ML estimates for real and hypothetical materials (not calculations)

MnFe5Al2 (P-4m2, No. 115), (210) surface plane by ML-r2SCAN meta-GGA -> work function 4.2 eV
Mo3Al2Hf4 (C222, No. 21) by ML-r2SCAN meta-GGA -> energy of formation -0.3 eV per atom
β-Al0.25In0.5Ga1.25O3/β-Al1.5In0.5O3 on β-Al0.75Ga1.25O3(001) by an ML model of a dielectric-dependent hybrid + SOC (remark: this method failed a lab check) -> electron barrier from the first layer into the second 1.0 eV
Ti3BeTeSi4 (I41/amd), (001) surface by an ML model of the study of adsorption in HSE06+D4 (starting from r²SCAN's structures) -> adsorption energy of S by HSE06+D4 0.2 eV
Ba3YFe4P2O17 (P3m1, No. 156) by ML-r²SCAN+U (remark: without LO-TO splitting) -> top optical phonon 1001 cm⁻¹
Y2NiAs2 (P63mc, No. 186), (10-13) surface plane by ML-r2SCAN meta-GGA -> surface energy 1.3 J/m²
Y0.4Al0.33Si0.27O1.052N0.389 glass by ML-r2SCAN meta-GGA (remark: a learned potential made the glass) -> estimated gap with tail states 3.4 eV
PdMo7Se16 (P1, No. 1) by ML-r²SCAN+rVV10 -> hole mass 1.6 m_e
Pt2Ag2Hg3 (I4/mmm, No. 139), (001) surface plane by ML-r2SCAN meta-GGA -> work function 4.2 eV
Ba2AgAl (R3m, No. 160), (01-18) surface plane by ML-RPBE -> adsorption energy of OH by RPBE -1.9 eV
PbTi3O7(001) [P21/m]/Ta3N5(001) [Cmcm] heterointerface by ML-r²SCAN+rVV10 with HSE06 band edges -> valence offset (film less substrate) -1.1 eV
Si1−xGex (x = 0.125)–Si1−xGex (x = 0.6875) heterointerface, strained to ZnS0.4Te0.6 (110) by ML-HSE06 + SOC (remark: this method failed a lab check) -> electron barrier from the first layer into the second 0.2 eV